# Values estimated by a neural network for materials that may not exist (not first-principles results)

| crystal | symmetry | case | theory | remark | result |
|---|---|---|---|---|---|
| Pb2ZnO2Br2 | C2/m | neutral O vacancy, O-rich | ML-r2SCAN+U | - | energy of formation 3.93 eV |
| film of rhodium dioxide on gallium arsenide (110) | - | - | ML-r2SCAN with HSE06 band edges | this method failed a lab check | barrier height ΦBn 0.94 eV |
| V3AlThSiBO13 | C2 | - | ML-HSE06 hybrid DFT | - | estimated bandgap energy 2.89 eV |
| amorphous N91Zr9 oxynitride with 70% N | - | - | ML-r2SCAN+rVV10 | a learned potential made the glass | Young's modulus E 39.9 GPa |